Estimates, from a fitted model

Each compound, then its ML-estimated specific resistance [μΩ cm]
Sr3Ir4Ga13 69
ZrNiO 90
Sr3Ir4In13 41
ScCrSb3 100
YbNi2Sn2 36
Mn5Si0.44Bi0.56Al2 210
BaIn9Fe2 140
AlB2Ni1.8Ru0.2 46
NaSi2Ru2 63
CrAs0.25P0.75 (space group Pnma) 220
Tm2Fe3Ge5 260
Al2CDyRh2 60
Si65Au12Pt23 48
YbPd2Ge 68
Pt2As 58
Cs2SrMn2N2 390
SrCuGe3 21
Nd0.1La2.9Ni2B2N2.92 (space group I4/mmm) 69
MnPt5 23
Gd2Hf2Zn2OsPb2 100
Cu0.0384Na0.0016PtSe2 190
YbYRh2 13
Nd2Ga2C 120
B2NdORh2 90